Within ML-r2SCAN+rVV10, the spinel MgSc2S4(110)/defect chalcopyrite ZnIn2Se4(100) interface is found to have a minimum interfacial distance of 2.40 Å.

Within ML-r2SCAN+rVV10, the orthorhombic Cu2CdGeS4(010)/cubic CuBr(110) interface is found to have a minimum interfacial distance of 2.27 Å.

Within ML-r2SCAN+rVV10, the cubic ZrN(100)/cubic CaS(100) interface, fit 2 is found to have a minimum interfacial distance of 2.79 Å.

the cubic Ir(111)/tetragonal SrO2(001) interface was studied in ML-r2SCAN+rVV10, where its minimum interfacial distance equals 2.10 Å.